formula  functional  remark  formation energy per atom [eV per atom]
amorphous SiAlOxNy (Si:Al = 82:18, O:N = 55:45)  ML-r²SCAN+rVV10  a learned potential made the glass  -2.1